Machine-learning estimates for possibly hypothetical materials:

compound & symmetry & system & theory & result \\
\hline
Sr₂HgO₃ & #12 & - & ML-r2SCAN+rVV10 & enthalpy of formation -2.22 eV/atom \\
AgBeGaTe₃ & #122 & temperature: 300 & ML-r2SCAN+rVV10 & isotopically pure average lattice thermal conductivity at room temperature (r2SCAN, BTE) 3.6 W m-1 K-1 \\